Estimates, from a fitted model

For each compound: ML-estimated band-gap energy [electron volts]; ML-estimated Debye temperature θ_D [K]
Ba0.01Ga2SiPb0.99Se6 | 2.20, 190
Ca3.2Nd0.8Bi3 | 0.29, 190
MnC2S2O2 | 3.40, 270
Fe2GeSe4 | 0.58, 220
Cu0.9Co8.1O8 | 2.26, 490
Al2BTa3O12 | 4.83, 580
Co2Ga15N17 | 2.84, 580
PtSiS3 | 1.88, 220